Estimates for ideal, clean interfaces

crystal & method & remark & work of separation [J/m²] \\
\hline
TiN(100) on top of YSb(100) & ML-predicted r2SCAN+rVV10 & - & 1 \\
Pm-3m LaZn(111) on P63/mmc Be(10-11) & ML-predicted r2SCAN+rVV10 & - & 2.29 \\
PdCoO2(01-12) on top of CdGeAs2(100) & ML-predicted r2SCAN+rVV10 & this method failed a lab check: work of separation & 1.17 \\
Fm-3m Pt(111) on Fd-3m ZrW2(111) & ML-predicted r2SCAN+rVV10 & - & 6.15 \\
P-1 HfZrO4(001) [baddeleyite (001)] on P4/nmm WO3(001) & ML-predicted r2SCAN+rVV10 & - & 1.35 \\
Ti8C5(0001) on top of TcP3(100) & ML-predicted r2SCAN+rVV10 & this method failed a lab check: work of separation & 5 \\
Pt(001)/VSi-terminated V3Si(001) (A15 type) stack & ML-predicted r2SCAN+rVV10 & this method has passed no lab check, and failed one on pairs that react & 5.32 \\
Ho(0001) on top of PdHg(110) & ML-predicted r2SCAN+rVV10 & - & 2.98 \\